Formula; Functional; Unrelaxed work of adhesion [J/m2]
1L HfS2/PtTe; ML-r2SCAN+rVV10; 0.28
1L ZrS2/Bi (0001); ML-r2SCAN+rVV10; 0.35
1L ZrSe3/Bi (01-12); ML-r2SCAN+rVV10; 0.52
1L ZrS2/PtTe; ML-r2SCAN+rVV10; 0.29
1L SnSe/TaC (100); ML-r2SCAN+rVV10; 0.85
1L α-In2Se3 (tetrahedral In down)/NbSe2; ML-r2SCAN+rVV10; 0.24
1L Bi2Te3/NiTe2; ML-r2SCAN+rVV10; 0.29
monolayer Bi2Te3 on IrO2(110); ML-r2SCAN+rVV10; 1.39
1L BiOBr/As (0001); ML-r2SCAN+rVV10; 0.24
monolayer GaTe on ZrSiTe; ML-r2SCAN+rVV10; 0.24
1L HfSe2/VTe2; ML-r2SCAN+rVV10; 0.27
1L GaTe/TiC (100); ML-r2SCAN+rVV10; 0.36
1L HfSe2/Zn (0001); ML-r2SCAN+rVV10; 0.49
monolayer α-In2Se3 (octahedral In down) on Ru(0001); ML-r2SCAN+rVV10; 2.13
1L SnS2/Al (111); ML-r2SCAN+rVV10; 6.66
1L HfSe2/TiTe2; ML-r2SCAN+rVV10; 0.26
1L PtTe2/VTe2; ML-r2SCAN+rVV10; 0.30
1L BiOCl/Au (100); ML-r2SCAN+rVV10; 0.40
monolayer TiS3 on Rh(100); ML-r2SCAN+rVV10; 3.23
1L ZrSe2/HfTe2; ML-r2SCAN+rVV10; 0.24
1L PtS2/Ga (010); ML-r2SCAN+rVV10; 0.90
1L HfSe2/Cd (0001); ML-r2SCAN+rVV10; 0.52
1L PbI2/Pt (100); ML-r2SCAN+rVV10; 1.54
1L MoS2/Tl (10-10); ML-r2SCAN+rVV10; 0.45